Predictions of a model fitted to DFT for real and hypothetical materials (not simulated directly):

ML-r2SCAN predicts that the yttrium zinc germanide Y₂Zn₆Ge₃ (space group #189) has an interband ε2 (3 eV) of 25.
ML-r2SCAN predicts that the iron scandium selenide FeSc₂Se₄ (space group #227) (at 300 K) has a lattice thermal diffusivity of 3.5 mm²/s.
ML-r2SCAN shifted to the HSE06 gap predicts that Sn2O3F2 (space group P-1) has an onset of direct absorption at 10 per μm of 4.8 eV.
ML-r2SCAN predicts that the iron gallium germanide Fe₃Ga₃Ge₂ (space group #2) has a reflectance (633 nm) of 53 %.